Machine-learning estimates, not calculations

Crystal & Symmetry & System & Theory & Result \\
\hline
hexagonal lanthanum(III) oxide & - & C_{i}–Si_{La} complex & ML-DFT-HSE06 & binding energy (isolated defects minus complex) for (Si_{La}–C_{i})¹⁻ from Si_{La}¹⁺ + C_{i}²⁻ 1.85 eV \\
tetragonal strontium titanium oxide & I4/mcm, no. 140 & Ti_{O}–P_{Ti} complex & ML-DFT-HSE06 & binding energy (isolated defects minus complex) for (P_{Ti}–Ti_{O})⁵⁺ from P_{Ti}¹⁺ + Ti_{O}⁴⁺ 1.06 eV \\
corundum (aluminium oxide) & - & C_{i}–Be_{Al} complex & ML-DFT-HSE06 & binding energy (isolated defects minus complex) for neutral defects 4.33 eV \\
C & Fd-3m & B on C's site next to interstitial H & surrogate DFT-HSE06 & binding energy (isolated defects minus complex) for Fermi level in the middle of the gap 0.96 eV \\
cassiterite (tin(IV) oxide) & - & H_{i}–Cr_{i} complex & estimated DFT-HSE06 & binding energy (isolated defects minus complex) for (Cr_{i}–H_{i})⁴⁺ from Cr_{i}³⁺ + H_{i}¹⁺ -0.95 eV \\
2H-tungsten(IV) sulfide & - & O_{S}–Hf_{W} complex & surrogate DFT-HSE06 & binding energy (isolated defects minus complex) for (Hf_{W}–O_{S})⁰ from Hf_{W}⁰ + O_{S}⁰ 0.6 eV \\
CuAu-I ordered InGaAs2 & P-4m2 & La on In's site next to interstitial vanadium (V, which isn't a vacancy), an ordered alloy & ML-predicted DFT-HSE06 & binding energy (isolated defects minus complex) for neutral defects 0.27 eV \\
GaP (gallium monophosphide) & - & interstitial vanadium complexed with interstitial copper & ML-predicted DFT-HSE06 & binding energy (isolated defects minus complex) for (Cu_{i}–vanadium_{i})³⁺ from Cu_{i}¹⁺ + vanadium_{i}²⁺ -0.39 eV \\